Surrogate-model predictions

Formula	Symmetry	System	Theory	Remark	Result
monoclinic HfO2	-	La_Hf-Fe_i pair	ML-estimated HSE06	-	neutral complex dissociation energy 3.42 eV
low quartz (SiO2)	-	Re at a Si site paired with a Na_i interstitial	ML-estimated HSE06	shallow levels aren't counted	position of the +1/0 level above the VBM 4.88 eV
wurtzite GaN	P63mc	Si on Ga's site next to interstitial C	surrogate HSE06	shallow levels aren't counted	position of the +3/+2 level above the VBM 0.56 eV
α-Al2O3	-	vacancy of Al next to a vacancy of Al	surrogate HSE06	shallow levels aren't counted	thermodynamic -1/-2 level above the valence band 1.82 eV
4H-SiC	-	P at a Si site beside a N atom occupying a Si site	ML-HSE06	-	binding energy (positive if they attract) (N_Si(0) + P_Si(+1) → N_Si–P_Si(+1)) 0.3 eV
β-Ga2O3	-	interstitial Mn atom immediately neighbouring the As-on-Ga substitution	estimated HSE06	-	pair binding energy at total charge +3 -0.58 eV
wurtzite ZnO	-	substitutional lanthanum on the zinc sublattice next to substitutional niobium on the zinc sublattice	ML-estimated HSE06	shallow levels aren't counted	ε(+2/+1) referenced to the valence band edge 2.44 eV
diamond cubic Si	Fd-3m	1NN complex of Ag on the Si sublattice with the C_i defect	estimated HSE06	shallow levels aren't counted	0/-1 charge-state transition energy above the VBM 0.63 eV